Rough figures, taken from calculations and perturbed at random

formula; system; functional; remark; result
polar orthorhombic HfO2; complex of N substituting for O and substitutional Sr on the Hf sublattice; approximate HSE06; "the host may rearrange around N_O–Sr_Hf(+5); N_O–Sr_Hf(+5) may not be converged; the host may rearrange around N_O(+7); N_O(+7) may not be converged; the host may rearrange around Sr_Hf(+2)"; binding energy (positive if they attract) (Fermi level at the host's own trapped hole's level) 0.85 eV
4H-SiC; P occupying one C site and an interstitial F atom on neighbouring sites; approximate HSE06; P_C–F_i(+2) is lower with its parts further apart; +2/0 ionization level above the VBM 0.06 eV
α-Al2O3; nearest-neighbor pair of substitutional Ge on the Al sublattice and a F atom occupying an O site; approximate HSE06; -; binding energy (positive if they attract) (between neutral defects) 4.28 eV